Surrogate-model predictions

ML-HSE06 gives Zn on the Al sublattice next to the Fe_Al substitutional defect in wurtzite AlN (space group P63mc) (remark: shallow levels aren't counted) a thermodynamic -1/-2 level above the valence band of 3.99 eV.

ML-predicted HSE06 predicts that the Hf_Al-Re_Al complex in theta-Al2O3 (remark: shallow levels aren't counted) has a thermodynamic charge transition level (0/-1) from the valence band of 5.69 eV.

estimated HSE06 predicts that Si on O's site next to interstitial vanadium (V, which isn't a vacancy) in alpha-quartz SiO2 (space group P3221) (remark: shallow levels aren't counted) has an E(-/2-) - E_VBM of 7.54 eV.

estimated HSE06 predicts that a Zr vacancy beside Y substituting for Zr in monoclinic ZrO2 (space group P21/c) (remark: shallow levels aren't counted) has a transition level for -3/-5 relative to the VBM of 2.29 eV.

ML-HSE06 gives the nearest-neighbour pair of the As-on-Si substitution and the O-on-Si substitution in SiGe, ordered as zinc blende (the real alloy is random) (remark: shallow levels aren't counted) a location of ε(+2/+1) above the valence band edge of 0.01 eV.

ML-predicted HSE06 predicts that C on O's site next to Sc on Ga's site in monoclinic Ga2O3 (remark: shallow levels aren't counted) has a thermodynamic 0/-1 level above the valence band of 3.7 eV.

estimated HSE06 gives Y on the Hf sublattice adjacent to an interstitial Li atom in monoclinic HfO2 (remark: shallow levels aren't counted) a -1/-2 level, VBM-referenced of 5.6 eV.

ML-estimated HSE06 predicts that Ba on Sn's site next to a vacancy of Sn in cassiterite (SnO2) (remark: shallow levels aren't counted) has a (0/-1) level measured from the valence band maximum of 1.68 eV.

surrogate HSE06 gives a nearest-neighbor pair of Re in place of one Mo atom and Re in place of one Mo atom in molybdenite (MoS2) (space group P63/mmc) (remark: shallow levels aren't counted) a thermodynamic +2/+1 level above the valence band of 0.43 eV.

ML-estimated HSE06 gives La substituting for Be adjacent to the La_Be substitutional defect in wurtzite BeO (remark: shallow levels aren't counted) a position of the -1/-2 level above the VBM of 8.57 eV.

estimated HSE06 predicts that a nearest-neighbor pair of Ti substituting for In and a Cu_In substitution in bixbyite In2O3 (remark: shallow levels aren't counted) has an energy of the 0/-1 transition above the valence band top of 1.46 eV.

ML-estimated HSE06 gives a nearest-neighbor pair of Se substituting for O and substitutional S on the O sublattice in Hf0.5Zr0.5O2 in hafnia's polar orthorhombic form, with Hf and Zr in alternate (001) planes (remark: shallow levels aren't counted) a transition level above valence band (+2/0) of 2.41 eV.

ML-HSE06 gives a nearest-neighbor pair of a Na atom at an interstitial site and interstitial N in silicon (remark: shallow levels aren't counted) a ε(+1/0) referenced to the valence band edge of 0.26 eV.

ML-predicted HSE06 predicts that Sc on Zn's site next to Ti on Zn's site in zinc-blende ZnTe (remark: shallow levels aren't counted) has a position of the 0/-1 level above the VBM of 2.11 eV.

ML-predicted HSE06 gives Mg on B's site next to Zr on B's site in bulk hexagonal BN (remark: shallow levels aren't counted) a ε(0/-1) above the valence band maximum of 4.49 eV.

estimated DFT-HSE06 predicts that an interstitial vanadium atom paired with a Sn dopant on a Si site in β-Si3N4 (remark: shallow levels aren't counted) has a (−3/−2) CTL above the VBM of 5.64 eV.